Learned estimates of DFT results (not simulated directly)

[ML-r2SCAN] RuV5W4 (No. 123): formation enthalpy = -0.2 eV atom⁻¹
[ML-r2SCAN] Ag3GeInO5 (No. 8): bulk modulus = 116 GPa